The numbers that follow are not calculations or measurements: all are machine-learned estimates of what the specified method would give. Some random noise has been added.

Based on estimated HSE06 hybrid DFT, the complex binding energy (positive means attraction) for neutral defects for the $\mathrm{O_{As}}$-$\mathrm{Zr_{In}}$ associate in CuAu-I ordered InGaAs$_{2}$ (#115, ordered alloy structure) is estimated at about 0.92 eV.
According to estimated HSE06 hybrid DFT, the defect-pair binding energy (all species neutral, positive for attraction) for the nearest-neighbour configuration of an extra vanadium atom on the monolayer and one P atom in place of a host Se atom in 1L-WSe2 equals about 1.61 eV.
Using estimated HSE06 hybrid DFT, we find that the association energy (positive if bound) for neutral pair from neutral constituents for Sc_i-Ni_B in h-BN is about 4.2 eV.
Estimated HSE06 hybrid DFT association energy (neutral pair from neutral constituents, energy released on pairing) for a vacancy of Ce next to interstitial Cl in ceria (CeO2) (Fm-3m): 2.35 eV.
